Estimated by a model fitted to DFT

surrogate r2SCAN+rVV10 gives trigonal Ta₂C(0001) on CsCl-type YAg(111) a work of separation of 3.4 J/m².
surrogate r2SCAN+rVV10 gives Cmcm ZrGe2(010) on I-42m Cu2ZnGeS4(001) (remark: this method failed a lab check: work of separation) a work of separation of 1.6 J/m².
surrogate r2SCAN+rVV10 gives cubic Ca(100) on orthorhombic WP₂(010) a work of separation of 2.2 J/m².
surrogate r2SCAN+rVV10 predicts that bct In(110) on H-phase Ti₂AlN(0001) has a work of separation of 3 J/m².
surrogate r2SCAN+rVV10 gives orthorhombic Cu₃Ge(001) on hexagonal Co(0001) a work of separation of 3.1 J/m².
surrogate r2SCAN+rVV10 gives Pbcn W2C(010) on Pnnm PtGe2(110) a work of separation of 3 J/m².
surrogate r2SCAN+rVV10 predicts that orthorhombic Y₃Ge₅(011) on face-centered cubic Pd(100) has a work of separation of 3.8 J/m².
surrogate r2SCAN+rVV10 gives tetragonal TiAl₃(001) on orthorhombic FeAl₃Si₂(001) a work of separation of 3.5 J/m².
surrogate r2SCAN+rVV10 gives cubic La(111) on tetragonal Ta₂Se(001) a work of separation of 1.6 J/m².
surrogate r2SCAN+rVV10 predicts that body-centered cubic Ra(110) on tetragonal Ba₃SiO₅(112) (remark: this method failed a lab check: work of separation) has a work of separation of 0.6 J/m².
surrogate r2SCAN+rVV10 predicts that Fm-3m LaSb(100) on Fm-3m Li2O(111) (remark: this method failed a lab check: work of separation) has a work of separation of 0.4 J/m².
surrogate r2SCAN+rVV10 gives tetragonal Zr₅Te₄(100) on half-Heusler YPtSb(110) (remark: this method failed a lab check: work of separation) a work of separation of 0.8 J/m².
surrogate r2SCAN+rVV10 gives B2 LiTl(110) on B1 NaH(100) (remark: this method failed a lab check: work of separation) a work of separation of 0.5 J/m².
surrogate r2SCAN+rVV10 predicts that orthorhombic YGe(111) on cubic ZrRh₃(111) has a work of separation of 3.2 J/m².
surrogate r2SCAN+rVV10 gives tetragonal Mn₂Au(103) on rhombohedral Bi₃Se₄(0001) a work of separation of 1.5 J/m².
surrogate r2SCAN+rVV10 gives tetragonal Pd₄Se(001) on body-centered cubic Mo(100) a work of separation of 4.8 J/m².